# Surrogate-model predictions (not simulated directly)

| Crystal | Space group | System | Functional | Remark | Result |
|---|---|---|---|---|---|
| amorphous SiO2/HfO2 interface modified by an oxide layer of 50 at.% Mo and 50 at.% Tm on a cation basis | - | - | ML-r2SCAN meta-GGA | a learned potential made the glass; this method failed a lab check; the HfO2 is largely crystalline | threshold shift -0.130 V |
| ZrIr3 | Pm-3m | - | ML-r2SCAN meta-GGA | - | mean linear thermal expansion at 300 K 6.9 ppm/K |
| Cmcm NiB(010) on Cc BiGaO3(010) | - | - | ML-r2SCAN+rVV10 | this method failed a lab check | work of separation 1.13 J/m² |
| Au2Ag (0001) | P-3m1 | - | ML-r2SCAN+rVV10 | - | work function 5.03 eV |
| KLi2BO3 | Pmmn | - | ML-r2SCAN meta-GGA | - | mean electron effective mass 0.60 m_e |
| YHfBi2 | Fd-3m | (100) surface | ML-r2SCAN meta-GGA | - | surface energy 0.48 J/m2 |
| Nb2CrPd3Ru | P-31m | - | ML-r2SCAN meta-GGA | - | plasma frequency 2.86 eV |
| HgBeTe2 | I-42d | interstitial Al | an ML model of the study of a defect (r2SCAN+rVV10, against HSE06's band edges) | further charges may be stable | defect's formation energy in mid-gap, under the growth that favours it 2.89 eV |
| FeNi/AlSb(001) Schottky junction | - | - | ML-r2SCAN with HSE06 band edges | this method failed a lab check | electron barrier 1.00 eV |
| Sb3SeS6 (100) | P2_1/m | - | ML-DFT-LDA | - | surface energy 0.22 J/m2 |
| Sr3Sc4Nb2O12 | P-3m1 | - | ML-r2SCAN meta-GGA | - | estimated band gap 0.00 eV |
| tantalum titanium lanthanum oxide glass (Ta0.62Ti0.28La0.1O2.26) | - | - | ML-r2SCAN+rVV10 | a learned potential made the glass | density 6.70 g/cm³ |